Machine-learning estimates, not calculations

According to estimated r2SCAN+rVV10, Pt(001) on Bi2O3(−101) (bismite structure) (remark: this method failed a lab check: a work of adhesion's change between two substrates) has an ideal work of separation (W<sub>sep</sub>) of 1.29 J/m².